At the ML-r2SCAN with HSE06 band edges level, Li on Ca's site in Ca4LaO(BO3)3 (space group Cm) (remark: further charges may be stable) shows an acceptor level (0/−) above Ev of 1.41 eV.
According to ML-DFT-r2SCAN, the interface between VN and ZnO(000-1) has a specific interface energy γi of -1.00 J/m².
At the ML-HSE06 with spin–orbit coupling level, GaAs0.125Sb0.875/In0.25Al0.75As, coherently strained to (001)-oriented GaP (remark: this method failed a lab check) shows a ΔEv (GaAs0.125Sb0.875 relative to In0.25Al0.75As) of 1.44 eV.
At the ML-r2SCAN+rVV10 with HSE06 band edges level, a F-on-S substitution (F_S) in monoclinic InSiS3 (space group No. 12) (remark: further charges may be stable) shows a donor level (+/0) above Ev of 1.75 eV.
According to ML-r2SCAN+rVV10, a film of RbI(110) on rhombohedral InSe(0001) (remark: this method failed a lab check) has a work of interfacial separation of 0.17 J/m².
At the ML-r2SCAN+rVV10 level, a bilayer of CaI2 (remark: this method failed a lab check) shows an interlayer separation energy of 0.163 J/m².
According to ML-DFT-r2SCAN, ErMnS2 (space group Pnma) has a hole mass of 1.85 m_e.
According to ML-DFT-r2SCAN, trigonal La3Mg4Sc3Zn4 (space group No. 162) has a plasma energy ħω_p of 2.24 eV.